Surrogate-model predictions

According to estimated r²SCAN+rVV10, P42/mnm Ti2N(110) on top of Im-3m V(100) has an interfacial work of separation of 4.5 J/m^2. According to estimated r²SCAN+rVV10, Nb(110) deposited on ζ-Fe2N-structured Mo2C(101) (remark: this method has passed no lab check, and failed one on pairs that react) has an interfacial work of separation of 4.65 J/m^2. At the estimated r²SCAN+rVV10 level, Pnma Cr3C2(100) on top of Fm-3m CaS(100) (remark: this method failed a lab check: work of separation) shows an interfacial work of separation of 1.31 J/m^2. At the estimated r²SCAN+rVV10 level, Cmcm ScGe2(021) on top of Pnnm OsSb2(010) (remark: this method failed a lab check: work of separation) shows an interfacial work of separation of 1.63 J/m^2. At the estimated r²SCAN+rVV10 level, Pm-3n W(110) on Fd-3m MgCu2(100) shows an interfacial work of separation of 3.82 J/m^2. At the estimated r²SCAN+rVV10 level, Pm-3m YPt3(110) on top of Cmcm HfSi2(010) shows an interfacial work of separation of 4.37 J/m^2. According to estimated r²SCAN+rVV10, Fm-3m BaF2(111) on top of P63/m Si3N4(0001) has an interfacial work of separation of 2.43 J/m^2. According to estimated r²SCAN+rVV10, F-43m BAs(111)A on Pbcn AlTaO4(001) has an interfacial work of separation of 1.59 J/m^2. At the estimated r²SCAN+rVV10 level, Pm-3n V3Sb(110) on top of I4/mcm Mo5Si3(110) shows an interfacial work of separation of 5.41 J/m^2. At the estimated r²SCAN+rVV10 level, Fm-3m PaN(111) on top of P-3m1 CaMg2Sb2(0001) (remark: this method failed a lab check: work of separation) shows an interfacial work of separation of 1.47 J/m^2. According to estimated r²SCAN+rVV10, P-1 Te3SeO8(001) on top of P-31m Li2ZrF6(10-11) has an interfacial work of separation of 0.41 J/m^2. According to estimated r²SCAN+rVV10, Cu3Au(111) deposited on Ti-terminated 211 MAX-structured Ti2SnC(0001) (remark: this method has passed no lab check, and failed one on pairs that react) has an interfacial work of separation of 4.14 J/m^2.